Rough figures, taken from calculations and perturbed at random

* anatase TiO<sub>2</sub>, Ru hopping between interstitial positions, +4 charge state, unpaired electrons: 2: approximate r2SCAN 3D migration barrier 1.54 eV
* ZnSe, Sb hopping between interstitial positions, +3 charge state: approximate HSE06 3D migration barrier 0.51 eV
* β-Ga<sub>2</sub>O<sub>3</sub>, vacancy-mediated In diffusion on the Ga sublattice, -3 charge state: approximate r2SCAN (remark: The r2SCAN search in the smaller supercell gave a path whose top lies 0.4 eV above this path's highest saddle in that same cell) migration energy along [0 1 0] 2.12 eV
* monoclinic InGaZnO<sub>4</sub> (space group P2/m, No. 10), native O interstitial (O<sub>i</sub>), an ordered alloy: approximate HSE06 (+/0) level relative to the valence band maximum 1.04 eV
* β-Si<sub>3</sub>N<sub>4</sub>, Ag hopping between interstitial positions, neutral, unpaired electrons: 1: approximate r2SCAN migration energy along [0 0 1] 0.07 eV
* α-quartz GeO<sub>2</sub>, Mn hopping between interstitial positions, +2 charge state, unpaired electrons: 5: approximate r2SCAN migration energy along [0 0 1] 0.43 eV
* NiSi (space group Pnma), Ga migration by the vacancy mechanism, orthorhombic, on Ni's site, paired with a vacancy of Ni: approximate r2SCAN migration energy along [0 1 0] 2.53 eV
* zircon-type ZrSiO<sub>4</sub>, Ga hopping between interstitial positions, +1 charge state: approximate r2SCAN migration energy along [0 0 1] 0.38 eV
* ZnTe (space group F-43m), P migration by the vacancy mechanism, zinc-blende, on Te's site, paired with a vacancy of Te, charge -1: approximate HSE06 3D migration barrier 2.77 eV
* 4H-SiC, Ta hopping between interstitial positions, neutral, unpaired electrons: 1: approximate HSE06 (0 0 1) in-plane migration barrier 1.61 eV
* AlN, aluminum–nitrogen divacancy (V<sub>Al</sub>–V<sub>N</sub>): approximate HSE06 (remark: v_Al can rearrange into a lower defect) complex binding energy (positive if bound) for V<sub>Al</sub><sup>2-</sup> + V<sub>N</sub><sup>+</sup> -> (V<sub>Al</sub>–V<sub>N</sub>)<sup>-</sup> 2.88 eV
* θ-Al<sub>2</sub>O<sub>3</sub>, vacancy-mediated Y diffusion on the Al sublattice, -3 charge state: approximate r2SCAN migration energy along [0 1 0] 3.18 eV
* monoclinic HfO<sub>2</sub> (space group P2<sub>1</sub>/c, No. 14), defect pair of a Sc-for-Hf substitution and a Sn-for-Hf substitution (Sc<sub>Hf</sub>–Sn<sub>Hf</sub>): approximate HSE06 complex binding energy (positive if bound) for neutral defects 0.06 eV
* HfZrO4 (space group Pc), La on Zr's site next to W on Hf's site, an ordered alloy: approximate HSE06 (+/0) level relative to the valence band maximum 3.07 eV
* alpha-quartz SiO2 (space group P3221), interstitial H next to interstitial H: approximate HSE06 (remark: the host may rearrange around H_i–H_i(-2)) complex binding energy (positive if bound) for H<sub>i</sub><sup>-</sup> + H<sub>i</sub><sup>-</sup> -> (H<sub>i</sub>–H<sub>i</sub>)<sup>2-</sup> -0.36 eV
* hexagonal La<sub>2</sub>O<sub>3</sub>, Cr hopping between interstitial positions, +3 charge state, unpaired electrons: 3: approximate r2SCAN (remark: The lowest form's or the saddle's largest moves, in the smaller cell and then in HSE06, add up to over 0.8 Å, so HSE06's value is less sure) (0 0 1) in-plane migration barrier 1.14 eV